Estimated by a model fitted to DFT

{"compound": "P63/mmc Mg(0001) on Pnma YCuS2(100)", "method": "estimated r2SCAN+rVV10", "remark": "this method failed a lab check: work of separation", "work of separation [J/m²]": 0.62}
{"compound": "orthorhombic FeB(001)/orthorhombic BaPd(010)", "method": "estimated r2SCAN+rVV10", "work of separation [J/m²]": 1.29}